{"formula": "P16Si7Sn(100) slab", "sg": "P2/m", "xc": "ML-DFT-r2SCAN", "E_surf [J/m2]": 0.05}
{"formula": "CsIr2Sc4Sn2", "sg": "P4/mmm", "xc": "ML-DFT-r2SCAN", "plasma frequency [eV]": 2.76}
{"formula": "film of amorphous Ta0.9Ti0.1O1.49N0.64 on 4H-SiC", "xc": "ML-r²SCAN with hybrid band edges", "remark": "a learned potential made the glass; this method failed a lab check", "conduction band discontinuity (barrier for electrons) [eV]": -0.33}
{"formula": "Cu16GaGe3Y20(102) slab", "sg": "P4/mmm", "xc": "ML-DFT-r2SCAN", "E_surf [J/m2]": 1.24}